amorphous Al72Li13B10Si5 oxide was studied in ML-r2SCAN+rVV10 (remark: a learned potential made the glass), where its mean coordination of the cations equals 4.27.
Within ML-r²SCAN, orthorhombic SrBaCd2F8 in Cmmm, orthorhombic is found to have a volume of 16.6 Å³/atom.
Sr2MgAsP in Cmc21 was studied in ML-r²SCAN, where its largest longitudinal d equals 8.2 pC/N.
hexagonal Nd3In3I3O16 in P63mc, hexagonal was studied in ML-r²SCAN, where its electron mass (along c) equals 9.1 m_e.
monoclinic RhBr3 in C2/m, monoclinic was studied in ML-r2SCAN+rVV10 and r2SCAN, where its electron polaron binding equals 6 meV.
ScPd on InAlP2(110) was studied in ML-r2SCAN with HSE06 band edges (remark: this method failed a lab check), where its hole barrier equals 1.32 eV.
monoclinic Pd2Pt3Sn2 in C2/m, monoclinic was studied in ML-r²SCAN, where its states at Fermi level with spin-orbit coupling equals 0.430 per eV per atom.
FrCl in Fm-3m was studied in ML-r2SCAN+rVV10, where its vibrational free energy (298 K) equals -88 meV/atom.